Compound & Space group & Theory & Remark & Result \\
\hline
amorphous (SrO)$_{0.71}$(SiO$_2$)$_{0.29}$ & - & an ML model of a learned potential & - & specific mass 4.02 g/cc \\
amorphous Be$_{60}$Ge$_{13}$Te$_{27}$ (at.%) & - & ML-r²SCAN+rVV10 & a learned potential made the glass & per-atom formation energy -0.09 eV/atom \\
VCoSi/aluminum phosphide (001) Schottky junction & - & ML-r²SCAN with HSE06 band edges & this method failed a lab check & barrier height Φ$_{Bn}$ 0.77 eV \\
P42/mnm SnO2(110) on I-42m Cu2CdGeTe4(001) & - & ML-r²SCAN+rVV10 with HSE06 band edges & - & valence band discontinuity ΔE$_v$ (positive if higher in SnO$_2$) -3.07 eV \\
MnCdOSe & P-1 & ML-HSE06 & - & estimated bandgap 1.31 eV \\
LaIr$_2$/beryllium telluride (110) Schottky junction & - & ML-r²SCAN & - & interface energy 0.01 J/m^2 \\
MgZnS$_2$ & Pmn2$_1$ & ML-r²SCAN & - & static relative permittivity 7.5 \\
NbAl3 on AlN(0001) & - & ML-r²SCAN & - & interface energy 1.97 J/m^2 \\